Output of a DFT surrogate for possibly hypothetical materials (not calculations).

ML-HSE06 run on monoclinic Gd2WO6, (1 1 0)-oriented surface, from the bulk band edges finished: ionization energy = 7.2 eV
ML-HSE06 run on Tl2CrF5 (Pnma), (1 0 1)-oriented surface, from the bulk band edges finished: ionization energy = 6.6 eV
ML-r2SCAN run on Cu2SrIn2O6 (I4/mmm), (0 0 1)-oriented surface, from the bulk band edges finished: ionization energy = 3.5 eV
ML-r2SCAN run on praseodymium oxytelluride (Pr2O2Te) (I4/mmm), (1 0 3)-oriented surface, from the bulk band edges (remark: 4f levels left out) finished: ionization energy = 4.2 eV